According to ML-r2SCAN, orthorhombic Sc5ZrNi6 (061) (#65) has a surface energy per unit area of 1.55 J/m².

According to ML-r2SCAN+rVV10, orthorhombic SrIn2Se2S2 (010) (#70) has a surface energy per unit area of 0.56 J/m².

According to ML-r2SCAN, orthorhombic ThAl9Ge3 (101) (#44) has a surface energy per unit area of 0.79 J/m².

According to ML-r2SCAN, rhombohedral Gd2Ru3Co (0001) (#166) has a surface energy per unit area of 1.70 J/m².

At the ML-r2SCAN+rVV10 level, monoclinic CuSn2As3 (010) (#9) shows a surface energy per unit area of 0.79 J/m².

At the ML-r2SCAN+U level, monoclinic YCrCu4PtW4O16 (711) (#12) shows a surface energy per unit area of 1.12 J/m².

At the ML-r2SCAN level, orthorhombic HfPtPGe (010) (#47) shows a surface energy per unit area of 0.83 J/m².

According to ML-r2SCAN, rhombohedral LaBiAl2O6 (10-11) (#146) has a surface energy per unit area of 1.36 J/m².

At the ML-r2SCAN level, orthorhombic SrSc2SiO6 (110) (#36) shows a surface energy per unit area of 1.01 J/m².

At the ML-r2SCAN+rVV10 level, tetragonal LiAgAl2Te4 (112) (#82) shows a surface energy per unit area of 0.52 J/m².

According to ML-r2SCAN+rVV10, monoclinic Bi4SeS5 (100) (#8) has a surface energy per unit area of 0.32 J/m².

At the ML-r2SCAN level, orthorhombic Hf6Nb2O17 (011) (#73) shows a surface energy per unit area of 1.23 J/m².

At the ML-r2SCAN level, orthorhombic ZnHg3Se4 (120) (#31) shows a surface energy per unit area of 0.18 J/m².

At the ML-r2SCAN level, monoclinic CaKBr3 (100) (#12) shows a surface energy per unit area of 0.14 J/m².

At the ML-r2SCAN level, hexagonal Ti2SiC (0001) (#194) shows a surface energy per unit area of 2.64 J/m².

According to ML-r2SCAN, cubic NiGa (111) (#221) has a surface energy per unit area of 1.46 J/m².